Machine-learning estimates, not calculations

We ran estimated r2SCAN+rVV10 on Fm-3m LaMg3(100) on P63mc ZnO(10-10) (remark: this method failed a lab check: work of separation) and found that its work of separation is 2.2 J m-2.

We ran estimated r2SCAN+rVV10 on Na(110) on SrSnO3(001) (remark: this method failed a lab check: a work of adhesion's change between two substrates) and found that its work of separation is 1.7 J m-2.

When the hexagonal GaS(0001)/rhombohedral Al2O3(0001) interface is calculated with estimated r2SCAN+rVV10, the work of separation is 0.37 J m-2.

We ran estimated r2SCAN+rVV10 on the cubic Y2C3(110)/cubic AlAs(110) interface (remark: this method failed a lab check: work of separation) and found that its work of separation is 1.71 J m-2.

We ran estimated r2SCAN+rVV10 on the TaN(10-10) (P-6m2)/tetragonal IrO2(101) interface and found that its work of separation is 2.04 J m-2.

We ran estimated r2SCAN+rVV10 on the orthorhombic Y4C5(010)/monoclinic Nb2Se(001) interface and found that its work of separation is 2.08 J m-2.

We ran estimated r2SCAN+rVV10 on the cubic TbHg(111)/tetragonal TaNi2(110) interface and found that its work of separation is 3.11 J m-2.

When the monoclinic Nb2Se(100)/trigonal Se(10-10) interface is calculated with estimated r2SCAN+rVV10 (remark: this method failed a lab check: work of separation), the work of separation is 1.59 J m-2.

We ran estimated r2SCAN+rVV10 on the tetragonal V3B2(100)/tetragonal Zr2Si(211) interface and found that its work of separation is 4.19 J m-2.

When the hexagonal LaGa2(10-11)/orthorhombic ZrPtGe(100) interface is calculated with estimated r2SCAN+rVV10, the work of separation is 2.4 J m-2.

When Fm-3m SrCl2(111) on Fm-3m Na2O(111) is calculated with estimated r2SCAN+rVV10, the work of separation is 0.2 J m-2.

We ran estimated r2SCAN+rVV10 on the cubic HoRh(110)/cubic Si(111) interface (remark: this method failed a lab check: work of separation) and found that its work of separation is 3.1 J m-2.